In place of calculations or measurements, all entries below give a machine-learned model's estimate of what the named method would yield. Some random noise has been added.

ML-predicted r²SCAN+rVV10 | PtCoO2(01-12) coated with Pt(001), with 7.2 O atoms per square nanometre at the boundary (remark: this method has passed no lab check, and failed one on pairs that react) | work of adhesion (energy per area to part the interface into relaxed surfaces, leaving the impurity where the energy is lower) | 2.57 J/m^2
Within ML-predicted r²SCAN+rVV10, the separation energy per unit area (after relaxation, impurity kept on the side that minimizes the energy) for Pd(111) bonded to PtCoO2(11-20) with a sheet density of 1.2e15 B atoms per cm² in between (remark: this method has passed no lab check, and failed one on pairs that react) comes to 3.1 J/m^2.
What does ML-predicted r²SCAN+rVV10 give for the work of separation (relaxed, with the impurity staying on whichever surface gives the lower energy) of Ir(111) in contact with PtCoO2(01-12) across an interface containing an amount of Al equivalent to 0.42 ML (remark: this method has passed no lab check, and failed one on pairs that react)? about 3.13 J/m^2.
The ML-predicted DFT (r2SCAN) result for the relaxed adhesion energy (work per area to split the interface, minimized over which surface keeps the impurity) of Sb(0001)/Si-terminated CoSi(111) with S at 7.5 atoms per nm² between film and substrate (remark: not checked against measurements) is about 0.05 J/m^2.
Question: For the interface between Sn(100) and polar orthorhombic hafnia-structured ZrO2(210) containing 10.3 atoms of S per square nanometre (remark: not checked against measurements), what is the relaxed work of adhesion in ML-predicted DFT (r2SCAN)? Answer: 0.23 J/m^2.
